Approximate values: calculated results with some random noise added.

The approximate r2SCAN+rVV10 with HSE06 band edges number for the VBO (InSb − MoS2) of InSb(111)A on hexagonal MoS2(0001) is 1.61 eV.
In the approximate r2SCAN+rVV10 with HSE06 band edges description of I4mm BaSrTi2O6(110) [perovskite (100)] on P4mm BaTiO3(100), the VBO (BaSrTi2O6 − BaTiO3) is -0.37 eV.
If approximate r2SCAN+rVV10 with HSE06 band edges is used for TlInTe2(110) on Nd2O2Se(0001) (remark: 4f levels left out), the resulting VBO (TlInTe2 − Nd2O2Se) is -0.09 eV.
For a system consisting of P-3m1 HfS2(0001) on R-3m SnSb2Te4(0001), the approximate r2SCAN+rVV10 with HSE06 band edges VBO (HfS2 − SnSb2Te4) is -2.32 eV.
With approximate r2SCAN+rVV10 with HSE06 band edges, the VBO (SnO − La2Si2O7) for SnO(001) on La2Si2O7(011) is 2.18 eV.
Checked the approximate r2SCAN+rVV10 with HSE06 band edges VBO (HfO2 − CaMoO4) for cubic HfO2(110) on CaMoO4(001) and got about 1.29 eV.
In this work, the VBO (YF3 − SiC2N4) for YF3(010) on SiC2N4(100) at the approximate r2SCAN+rVV10 with HSE06 band edges level is about -4.2 eV.
Note that the approximate r2SCAN+rVV10 with HSE06 band edges VBO (HfZrO4 − Rb2S3) for P-1 HfZrO4(001) [baddeleyite (001)] on Cmc21 Rb2S3(010) is -1.91 eV.
Applied to AgAlS2(110) on HfSiO4(101), approximate r2SCAN+rVV10 with HSE06 band edges gives the VBO (AgAlS2 − HfSiO4) as about 2.37 eV.
Here the VBO (ZnS − AgGaTe2) for cubic ZnS(110) on AgGaTe2(101) is given by approximate r2SCAN+rVV10 with HSE06 band edges as about -2.13 eV.
Approximate r2SCAN+rVV10 with HSE06 band edges puts the VBO (ScAlN2 − SiO2) for Pmc21 ScAlN2(110) [wurtzite (10-10)] on P3221 SiO2(01-11) at about 3.22 eV.
Approximate r2SCAN+rVV10 with HSE06 band edges | PbS(100) on MgSb2O6(100) | VBO (PbS − MgSb2O6) | about 3.41 eV
